Surrogate-model predictions

Sr<sub>2</sub>NI (0001)/CaSO<sub>4</sub> (001)
functional: surrogate r2SCAN+rVV10
work of separation: 0.19 J/m²